Properties predicted by machine learning for real and hypothetical materials (not first-principles results).

Q: What does ML-DFT-r2SCAN give for Sr2Ag3SeSn4 (space group P-4m2)?
A: The E_coh with spin-orbit coupling is 3.15 eV per atom.